Estimated by a model fitted to DFT

With ML-r2SCAN+rVV10, we obtain for cubic BaNbO3(100) on half-Heusler NbFeSb(110) (remark: this method failed a lab check: work of separation) a work of interfacial separation of 2.03 J/m².
Calculations on orthorhombic ZrPtGe(100) on cubic TmAu(110) with ML-r2SCAN+rVV10 yield a work of interfacial separation of 2.98 J/m².
With ML-r2SCAN+rVV10, we obtain for cubic DyH2(110) on hexagonal ZrNi3(0001) a work of interfacial separation of 2.45 J/m².
With ML-r2SCAN+rVV10, we obtain for hcp Er(0001) on CsCl-type HoHg(110) a work of interfacial separation of 2.34 J/m².
With ML-r2SCAN+rVV10, we obtain for I4/mcm Mo2B(211) on Pm-3m Ti3AlC(100) a work of interfacial separation of 4.55 J/m².
Calculations on Pm-3m NiAl(110) on P63/mmc Nb4AlC3(0001) with ML-r2SCAN+rVV10 yield a work of interfacial separation of 4.13 J/m².
Calculations on α-Pt2Si(101) on orthorhombic V2MoO8(010) with ML-r2SCAN+rVV10 (remark: this method failed a lab check: work of separation) yield a work of interfacial separation of 1.31 J/m².
Calculations on F-43m BeTe(110) on F-43m LiAlSi(100) with ML-r2SCAN+rVV10 yield a work of interfacial separation of 0.91 J/m².
With ML-r2SCAN+rVV10, we obtain for hexagonal LaGa2(0001) on bcc Cr(110) a work of interfacial separation of 3.32 J/m².
With ML-r2SCAN+rVV10, we obtain for the Cu(111)–CrB-type TaB(111) interface (remark: this method has passed no lab check, and failed one on pairs that react) a work of separation (WoS) of 3.65 J/m².
With ML-r2SCAN+rVV10, we obtain for R-3c LaAlO3(11-20) on Fd-3m Si(110) a work of interfacial separation of 1.97 J/m².
Calculations on P63/mcm Ti5Si3(0001) on Pmn21 Cu3PSe4(010) with ML-r2SCAN+rVV10 (remark: this method failed a lab check: work of separation) yield a work of interfacial separation of 3.17 J/m².
Calculations on hexagonal MoC(10-11) on orthorhombic NiSi(001) with ML-r2SCAN+rVV10 yield a work of interfacial separation of 3.75 J/m².
With ML-r2SCAN+rVV10, we obtain for zircon-type HfSiO4(110) on xenotime TbPO4(110) a work of interfacial separation of 1.52 J/m².
Calculations on hexagonal ZrNi3(0001) on cubic Si(100) with ML-r2SCAN+rVV10 (remark: this method failed a lab check: work of separation) yield a work of interfacial separation of 3.44 J/m².
Calculations on trigonal CaO2H2(0001) on tetragonal La2Pd2O5(110) with ML-r2SCAN+rVV10 yield a work of interfacial separation of 0.97 J/m².
Calculations on La(001) on BN(110) (zinc blende structure) with ML-r2SCAN+rVV10 (remark: this method failed its lab check) yield a work of separation (WoS) of 1.73 J/m².
Calculations on tetragonal CoGa3(100) on cubic PbSe(110) with ML-r2SCAN+rVV10 (remark: this method failed a lab check: work of separation) yield a work of interfacial separation of 1.04 J/m².
With ML-r2SCAN+rVV10, we obtain for orthorhombic Sb2S3(101) on fluorite CaF2(110) a work of interfacial separation of 0.29 J/m².
Calculations on Pm-3m TbZn(100) on P63/mmc InSe(0001) with ML-r2SCAN+rVV10 (remark: this method failed a lab check: work of separation) yield a work of interfacial separation of 2.47 J/m².
With ML-r2SCAN+rVV10, we obtain for the Pd(001)–V-terminated cubic perovskite-type SrVO3(001) interface (remark: this method has passed no lab check, and failed one on pairs that react) a work of separation (WoS) of 1.69 J/m².
With ML-r2SCAN+rVV10, we obtain for tetragonal BiOCl(001) on cubic PtP2(100) a work of interfacial separation of 0.74 J/m².
With ML-r2SCAN+rVV10, we obtain for TaN(10-10) [P-6m2] on cubic LaSe(100) a work of interfacial separation of 1.98 J/m².
Calculations on the Ba(110)–GeO2(101) (rutile type) interface with ML-r2SCAN+rVV10 (remark: this method failed a lab check: a work of adhesion's change between two substrates) yield a work of separation (WoS) of 2.73 J/m².